ML-r2SCAN gives HfGeO₄ in I4₁md, no. 109 a formation enthalpy with spin-orbit coupling of -2.71 eV per atom. ML-r2SCAN predicts that Ca4Pd3Ag in P4/mmm has a R at λ = 650 nm of 76.8 %. ML-r2SCAN gives In₂Te₃Pd₂O₁₃ in Imma, no. 74 an Eb (electron polaron) of 101 meV. ML-r2SCAN+U predicts that Co₃OF₇ in C222₁, no. 20 has a hole eff. mass (c direction) of 7.2 m₀. ML-r2SCAN predicts that BaSc4Zn2Sn2O13 in P21212 has a vibrational free energy F_vib at T = 100 K of 62.1 meV/atom. ML-r2SCAN+rVV10 gives a neutral missing silver atom (v_Ag) in Al₃Tl₄GaAg₈S₁₆ in R3, no. 146 a total magnetic moment change ΔM upon vacancy formation of 0.003 μ_B. ML-r2SCAN gives N₄GaAl in Amm2, no. 38 a B/G of 2.26. ML-r2SCAN gives CaGaGeH in P3m1, no. 156 a r²SCAN energy gap without spin-orbit interaction of 0.74 eV. ML-r2SCAN gives Mg₂RuPt in P4/mmm, no. 123 a formation enthalpy with spin-orbit coupling of -0.34 eV per atom. ML-r2SCAN+rVV10 predicts that TiNI in Pmmn, no. 59 has a vibrational free energy F_vib at T = 50 K of 52.8 meV/atom. ML-r2SCAN+U predicts that Ni₂GdV₃(PO₄)₆ in P1, no. 1 has a B/G of 2.37. ML-r2SCAN+rVV10 predicts that IrSnICl₂ in P1, no. 1 has an estimated fundamental gap including spin–orbit effects of 1.41 eV.